Surrogate-model predictions

| Compound | Symmetry | Case | Theory | Result |
|---|---|---|---|---|
| zinc-blende SiGe | F-43m, no. 216 | (Mg_Ge + V_Ge) complex, atomically ordered alloy | ML-DFT-HSE06 | binding energy (positive if they attract) (Mg_Ge(-2) + v_Ge(-1) → Mg_Ge–v_Ge(-3)) 0.28 eV |
| ceria (ceric oxide) | Fm-3m, no. 225 | (Si_Ce + Sn_Ce) complex | ML-predicted DFT-HSE06 | binding energy (positive if they attract) (between neutral defects) 0.32 eV |
| cubic diindium trioxide | - | (Cl_i + F_i) complex | surrogate DFT-HSE06 | binding energy (positive if they attract) (Cl_i(+1) + F_i(0) → Cl_i–F_i(+1)) 0.31 eV |
| indium gallium zinc oxide | P2/m, no. 10 | (Sc_In + Zn_Ga) complex, atomically ordered alloy | surrogate DFT-HSE06 | binding energy (positive if they attract) (Sc_In(0) + Zn_Ga(-1) → Sc_In–Zn_Ga(-1)) 0.02 eV |
| hafnium zirconate | Pc, no. 7 | (Al_Zr + Sr_Hf) complex, atomically ordered alloy | surrogate DFT-HSE06 | binding energy (positive if they attract) (Al_Zr(-1) + Sr_Hf(0) → Al_Zr–Sr_Hf(-1)) 1.31 eV |
| cubic diamond (carbon) | - | (Bi_C + Cr_i) complex | ML-DFT-HSE06 | binding energy (positive if they attract) (Bi_C(-1) + Cr_i(0) → Bi_C–Cr_i(-1)) 2.39 eV |
| 4H-carborundum | - | (As_Si + S_C) complex | estimated DFT-HSE06 | binding energy (positive if they attract) (As_Si(+1) + S_C(0) → As_Si–S_C(+1)) 1.05 eV |
| β-trisilicon tetranitride | P63/m, no. 176 | (Lu_Si + Y_Si) complex | estimated DFT-HSE06 | binding energy (positive if they attract) (Lu_Si(-1) + Y_Si(-1) → Lu_Si–Y_Si(-2)) -0.55 eV |